Estimates, from a fitted model

# ML-estimated band gap [electron-volts]; ML-estimated mean atomic volume [Å³]
NiSc$_{4}$Te$_{7}$ = 0.23 27.1
NaNbAs2 = 0.85 22.5
NaTaS2O7 = 4.24 13.66
Bi$_{0.7}$Y$_{0.3}$VO$_{4}$ = 2.60 13.64
NiS4H8N2C4 = 2.74 12.49
O$_{9}$Sr$_{3}$Ta$_{2}$Zn = 4.47 12.89
Ag$_{0.04}$Na$_{1.96}$Se = 2.25 26.3
Lu$_{0.82}$Sm$_{0.18}$VO$_{4}$ = 3.66 13.17